Machine-learning estimates, not calculations

{"compound": "Ru(0001) [P6_3/mmc]/NiAs(10-11) [P6_3/mmc]", "method": "ML-r2SCAN+rVV10", "work of separation [J/m²]": 3.39}